Within ML-r²SCAN+rVV10, amorphous barium-antimony-tellurium (16 at.% Ba, 45 at.% Sb and 39 at.% Te) (remark: a learned potential made the glass) is found to have a modulus of elasticity of 24.3 GPa.
Within ML-r2SCAN meta-GGA, orthorhombic Zr4LaN6 [#63] (remark: without LO-TO splitting) is found to have a highest phonon wavenumber at q = 0 (without LO–TO splitting) of 695 cm-1.
Pd in dilute solid solution in fcc arsenic was studied in ML-r2SCAN meta-GGA, where its solution enthalpy referenced to the pure solute element equals -0.51 eV.
Within ML-r2SCAN meta-GGA, amorphous Na28.1Nb16.5O55.4 (remark: a learned potential made the glass) is found to have an ε(0) of 12.2.
amorphous Ti82Ta18 oxide was studied in ML-r²SCAN+rVV10 (remark: a learned potential made the glass), where its mass per unit volume equals 4.83 g cm⁻³.
Within ML-r²SCAN+rVV10, AlN(10-10) grown on Si2CN4(100) (remark: this method failed a lab check) is found to have an interface separation energy of 2.00 J/m2.
Within ML-r²SCAN+rVV10 with HSE06 band edges, the Pd(111)–HfO2(111) (baddeleyite structure) interface is found to have an n-SBH of 2.46 eV.
The (111) surface plane of tetragonal InPd12Mg3 [#123] was studied in ML-r2SCAN meta-GGA, where its E_surf equals 1.45 J/m2.
Fm-3m Au(111) on Pm-3n V3Ge(110) was studied in ML-r²SCAN+rVV10 (remark: this method failed a lab check), where its interface separation energy equals 4.08 J/m2.
Within ML-HSE06 hybrid DFT, amorphous Si25.6La4.6Mg3.2Al2.1O64.5 (remark: a learned potential made the glass) is found to have a predicted bandgap with tail states of 5.71 eV.
Within ML-r2SCAN meta-GGA, an amorphous SiO2/HfO2 gate stack with 10.9×10¹⁴ cations/cm² in its BeO_x dipole layer (remark: a learned potential made the glass; this method failed a lab check; the HfO2 is largely crystalline) is found to have a gate threshold voltage shift of 0.054 V.
The (312) surface plane of tetragonal LaHf2 [#140] was studied in ML-r2SCAN meta-GGA, where its WF equals 3.11 eV.